Machine-learning estimates for materials that may not exist.

compound, theory, remark, electron barrier [eV]
a-Dy0.7La0.3O1.29N0.14/single-layer MoS2, ML-r2SCAN with hybrid band edges, a learned potential made the glass; this method failed a lab check; 4f levels left out, 3.05
a-Hf0.6Ga0.4O1.8/InP, ML-r2SCAN with hybrid band edges, a learned potential made the glass; this method failed a lab check, 2.10
a-B2Hf2O7/single-layer WS2, ML-r2SCAN with hybrid band edges, a learned potential made the glass; this method failed a lab check, 2.12
a-La0.9B0.1O1.5/4H-SiC, ML-r2SCAN with hybrid band edges, a learned potential made the glass; this method failed a lab check, 0.29
amorphous Mg2Y2O5 on InGaP2, ML-r2SCAN with hybrid band edges, a learned potential made the glass; this method failed a lab check, 1.61
a-Ta0.6Al0.4Se2.1/single-layer MoS2, ML-r2SCAN with hybrid band edges, a learned potential made the glass; this method failed a lab check, 1.12
amorphous Ta0.6Ti0.4O2.3 on monolayer MoS2, ML-r2SCAN with hybrid band edges, a learned potential made the glass; this method failed a lab check, 0.84
amorphous Pr0.7Be0.3S1.35 on InGaAs2, ML-r2SCAN with hybrid band edges, a learned potential made the glass; this method failed a lab check; 4f levels left out, 1.93
a-Sc0.8Y0.2O1.5/GaN, ML-r2SCAN with hybrid band edges, a learned potential made the glass; this method failed a lab check, 1.63
a-TbO0.91N0.39/single-layer WSe2, ML-r2SCAN with hybrid band edges, a learned potential made the glass; this method failed a lab check; 4f levels left out, 2.05
a-LuNbO4/Ge, ML-r2SCAN with hybrid band edges, a learned potential made the glass; this method failed a lab check, 1.75
amorphous Ga0.7Al0.3O0.91N0.39 on 4H-SiC, ML-r2SCAN with hybrid band edges, a learned potential made the glass; this method failed a lab check, -0.82
a-Zr0.9Er0.1O1.95/Ge, ML-r2SCAN with hybrid band edges, a learned potential made the glass; this method failed a lab check; 4f levels left out, 2.18
a-ZrO0.44N1.04/InGaAs2, ML-r2SCAN with hybrid band edges, a learned potential made the glass; this method failed a lab check, 1.19
a-Sc2Ti2O7/Si, ML-r2SCAN with hybrid band edges, a learned potential made the glass; this method failed a lab check, 0.48
a-Si0.7La0.3O1.85/4H-SiC, ML-r2SCAN with hybrid band edges, a learned potential made the glass; this method failed a lab check, 2.34